{"formula": "Ca3CuO4", "sg": "Pmmm", "xc": "ML-DFT (r2SCAN)", "hole effective mass along the c axis [m0]": 2.31}
{"formula": "Rb4Ba9CaBi2P6", "sg": "P-4", "xc": "ML-r2SCAN+rVV10", "hole effective mass along the c axis [m0]": 1.83}